Surrogate-model predictions

- SrS(100) on KF(100): ML-estimated r²SCAN+rVV10 work of separation 0.3 J/m²
- hexagonal CdS(101̄0) on LaBr₃(101̄0): ML-estimated r²SCAN+rVV10 work of separation 0.26 J/m²
- TiRu(100) on t-ZrO₂(100): ML-estimated r²SCAN+rVV10 (remark: this method failed a lab check: work of separation) work of separation 2.27 J/m²
- YPo(100) on ZnIn₂Te₄(001): ML-estimated r²SCAN+rVV10 (remark: this method failed a lab check: work of separation) work of separation 0.74 J/m²
- Ir(111) on ZrO2(100) (polar orthorhombic hafnia structure): ML-estimated r²SCAN+rVV10 (remark: this method failed a lab check: a work of adhesion's change between two substrates) work of separation 1.42 J/m²
- SrBi₂Ta₂O₉(100) on t-HfO₂(001): ML-estimated r²SCAN+rVV10 work of separation 1.88 J/m²
- InI(010) on AlF₃(101̄4): ML-estimated r²SCAN+rVV10 work of separation 0.25 J/m²
- ZrSi₂(010) on Lu(101̄0): ML-estimated r²SCAN+rVV10 work of separation 3.56 J/m²
- β-Co(111) on Pm(0001): ML-estimated r²SCAN+rVV10 work of separation 3.51 J/m²
- P3121 IrGe4(0001) on R-3m PtCoO2(01-12): ML-estimated r²SCAN+rVV10 work of separation 1.85 J/m²
- Cu₃NbSe₄(100) on NaBr(100): ML-estimated r²SCAN+rVV10 work of separation 0.51 J/m²
- Al₄C₃(0001) on PbI₂(0001): ML-estimated r²SCAN+rVV10 work of separation 0.26 J/m²
- HfO₂(110) (polar orthorhombic hafnia structure) covered by Au(001): ML-estimated r²SCAN+rVV10 (remark: this method failed a lab check: a work of adhesion's change between two substrates) work of separation 1.12 J/m²
- VH₂(111) on Hf₃Si₂(111): ML-estimated r²SCAN+rVV10 work of separation 2.89 J/m²
- AuSn(101̄1) on RbErS₂(0001): ML-estimated r²SCAN+rVV10 (remark: this method failed a lab check: work of separation) work of separation 0.44 J/m²
- Mo₅Ge₃(101) on WN(0001): ML-estimated r²SCAN+rVV10 work of separation 5.54 J/m²
- SmRh(110) on Ca₃PN(100): ML-estimated r²SCAN+rVV10 (remark: this method failed a lab check: work of separation) work of separation 1.53 J/m²
- monoclinic BiVO₄(010) on BaSnF₆(101̄0): ML-estimated r²SCAN+rVV10 work of separation 0.49 J/m²
- Ag₂BaSnS₄(001) on monoclinic HfZrO₄(001) [ferroelectric hafnia (100)]: ML-estimated r²SCAN+rVV10 work of separation 0.72 J/m²
- Ag₂BaSnSe₄(001) on RbHgF₃(100): ML-estimated r²SCAN+rVV10 work of separation 1.06 J/m²
- Ni₂B(211) on body-centered cubic W(110): ML-estimated r²SCAN+rVV10 work of separation 5.19 J/m²
- Y₂C₃(100) on Ag(100): ML-estimated r²SCAN+rVV10 work of separation 1.59 J/m²
- MoSi-terminated Mo₃Si(001) (A15 type) covered by Co(0001): ML-estimated r²SCAN+rVV10 (remark: this method has passed no lab check, and failed one on pairs that react) work of separation 4.48 J/m²
- Pm-3n Mo3Ge(100) on Fm-3m Al(111): ML-estimated r²SCAN+rVV10 work of separation 3.77 J/m²